Machine-learning estimates, not calculations

With ML-r2SCAN+rVV10, we obtain for anti-ThCr2Si2-type Gd$_2$BiO$_2$(103) grown on CsCl-type TiTc(111) a W$_{sep}$ of 2.56 J/m².